{"compound": "amorphous Fe52B17Ti31", "method": "ML-r2SCAN", "remark": "a learned potential made the glass", "formation energy per atom (E_form) [eV/atom]": -0.09}
{"compound": "amorphous Si39Ca24La21Al16 oxide", "method": "ML-r2SCAN+rVV10", "remark": "a learned potential made the glass", "formation energy per atom (E_form) [eV/atom]": -3.33}
{"compound": "amorphous Al70H18C6N6 at 2.295 g/cm³", "method": "ML-r2SCAN+rVV10", "remark": "a learned potential made the glass", "formation energy per atom (E_form) [eV/atom]": -0.03}
{"compound": "melt-quenched amorphous Zr–Si–O–H (66 at.% Zr, 14 at.% Si, 4 at.% O and 16 at.% H, mass density 2.405 g cm⁻³)", "method": "ML-r2SCAN+rVV10", "remark": "a learned potential made the glass", "formation energy per atom (E_form) [eV/atom]": -0.50}